| crystal | space group | functional | G-modulus [GPa] |
|---|---|---|---|
| Ca<sub>3</sub>La<sub>3</sub>Sn<sub>6</sub>Te<sub>4</sub>S<sub>8</sub> | I-4m2, no. 119 | ML-r²SCAN+rVV10 | 28 |